Ba3SnH2 in Cmcm / ML-DFT (r2SCAN) / formation enthalpy -0.66 eV atom⁻¹
In0.1875Ga0.8125As0.25Sb0.75/In0.375Al0.625Sb on InAs(110) / ML-HSE06 with spin–orbit coupling (remark: this method failed a lab check) / conduction band discontinuity ΔE_c (positive if higher in In0.375Al0.625Sb) 0.68 eV
Na2ScInSi4O12 in C2 / ML-hybrid DFT (HSE06) / estimated E_gap 6.25 eV
ThHfBi in Im-3m / ML-r²SCAN+rVV10 / bulk modulus B 92 GPa
Rh4Ir6Nb11Te9 in P1, (1 0 0)-oriented surface / ML-DFT (r2SCAN) / ΔE_ads(COOH) at the r²SCAN level -1.55 eV
Pca21 ZrO2(100) on Amm2 BaTiO3(100) / ML-r²SCAN+rVV10 (remark: this method failed a lab check) / work of separation per unit area 2.11 J m⁻²
Co5Rh3 in Cmmm / ML-DFT (r2SCAN) / bulk modulus B 217 GPa
Ca5MnSi2As6 in C2 / ML-DFT (r2SCAN) / bulk modulus B 53 GPa
AlGeP in P3m1, P vacancy / ML-r²SCAN with HSE06 band edges (remark: further charges may be stable) / (0/+1) charge transition level above the VBM 0.47 eV
orthorhombic Sr2In2O5(100)/tetragonal LaOF(001) heterostructure / ML-r²SCAN+rVV10 with HSE06 band edges / valence band discontinuity ΔE_v (positive if higher in Sr2In2O5) 1.41 eV
La2SbTe2 in Ibam, (1 2 1)-oriented surface / ML-r²SCAN+rVV10 / work function 3.81 eV
Sc2Mo in I4/mmm, (0 0 1)-oriented surface / ML-RPBE / ΔE_S (RPBE) -3.46 eV
NiRh(MnO3)2 in P-1, at 300 K / ML-r²SCAN+U / isotope-pure lattice thermal conductivity (LTC) 15.1 W/m·K
Co–Si(001) interface / ML-r²SCAN with HSE06 band edges (remark: this method failed a lab check) / electron injection barrier 0.58 eV
film of cubic PbS(100) on tetragonal CuGaS2(110) / ML-r²SCAN+rVV10 (remark: this method failed a lab check) / work of separation per unit area 0.51 J m⁻²
LiBa2ScSi2 in Ibam / ML-DFT (r2SCAN) / plasma frequency 0.61 eV
NiPd3N in Pm-3m, (1 1 0)-oriented surface / ML-DFT (r2SCAN) / work function 4.71 eV
a-SiO2 covered by crystalline Zr3NbN4 / ML-DFT (r2SCAN) (remark: a learned potential made the glass) / work of separation W_sep without relaxation 1.16 J m⁻²
Cs3Tb(AsO4)2 in P-3m1 / ML-DFT (r2SCAN) / average electron effective mass 0.46 m0
Fm-3m SnTe(100) on P63/mmc C(0001) / ML-r²SCAN+rVV10 (remark: this method failed a lab check) / work of separation per unit area 0.34 J m⁻²
amorphous 73.4HfO2–9Nb2O5–13.6MgO–4Al2O3 (mol%) / ML-DFT (r2SCAN) (remark: a learned potential made the glass) / ε(0) 18.7
amorphous Si0.85Zr0.08B0.07O0.982N0.655 / ML-r²SCAN with HSE06's shift (remark: a learned potential made the glass; this method failed a lab check) / estimated Tauc gap 4.10 eV
amorphous Al77Si18Hf5 oxide / ML-r²SCAN with HSE06's shift (remark: a learned potential made the glass; this method failed a lab check) / estimated Tauc gap 6.01 eV
Zn3Sb2P4 in P-1 / ML-r²SCAN+rVV10 (remark: without LO-TO splitting) / top zone-centre optical mode 388 cm^-1
Pt(001) on a NaTaO3(001) substrate / ML-r²SCAN+rVV10 with HSE06 band edges / electron injection barrier 0.96 eV
double perovskite barium indium niobate / ML-DFT (r2SCAN) / static dielectric constant 30.3
amorphous 63.1MgO–13.7Al2O3–17.9SiO2–5.4Y2O3 (mol%) / ML-DFT (r2SCAN) (remark: a learned potential made the glass) / formation energy E_f -3.04 eV atom⁻¹
In0.375Ga0.625As0.75P0.25/Al0.375Ga0.625As0.25P0.75 on a (001) GaP substrate / ML-HSE06 with spin–orbit coupling (remark: this method failed a lab check) / conduction band discontinuity ΔE_c (positive if higher in Al0.375Ga0.625As0.25P0.75) 0.15 eV
Ba6Ca9Zn4In5 in Cmcm / ML-DFT (r2SCAN) / plasma frequency 1.41 eV
Ti3V2Zn6Cu3 in P4mm / ML-DFT (r2SCAN) / plasma frequency 2.85 eV
CaGe–AlAs(110) interface / ML-DFT (r2SCAN) / interfacial energy γ -0.16 J m⁻²
amorphous Ge33Si14As44S9 / an ML model of a learned potential / density ρ 4.31 g/cm^3